Estimated by a model fitted to DFT

Compound	Theory	Remark	Ideal work of separation [J m-2]
P-3m1 Sb2Te(0001) on R-3m CaCN2(01-12)	estimated r²SCAN+rVV10	this method failed a lab check: work of separation	0.29